Output of a DFT surrogate for known or invented materials (not first-principles results)

amorphous 56ZrO2-35SiO2-9TiO2 (mol%) / ML-r²SCAN+rVV10 (remark: a learned potential made the glass) / material density: 4.2 g/cc
amorphous 65.5HfO2-13La2O3-21.5ZrO2 (mol%) / ML-r²SCAN+rVV10 (remark: a learned potential made the glass) / material density: 7.9 g/cc
amorphous Fe75C9Si16 / ML-DFT (r2SCAN) (remark: a learned potential made the glass) / material density: 7.0 g/cc
amorphous 52La2O3-43Nb2O5-5Ta2O5 (mol%) / ML-r²SCAN+rVV10 (remark: a learned potential made the glass) / material density: 5.7 g/cc
amorphous 81.7SiO2-18.3Al2O3 (mol%) / ML-r²SCAN+rVV10 (remark: a learned potential made the glass) / material density: 2.4 g/cc
amorphous Si0.94Al0.06O1.006N0.643 / ML-r²SCAN+rVV10 (remark: a learned potential made the glass) / material density: 2.7 g/cc
amorphous Mg58Lu24La18 oxide / ML-r²SCAN+rVV10 (remark: a learned potential made the glass) / material density: 5.6 g/cc
amorphous 57TeO2-21.2Ta2O5-21.8TiO2 (mol%) / ML-r²SCAN+rVV10 (remark: a learned potential made the glass) / material density: 6.0 g/cc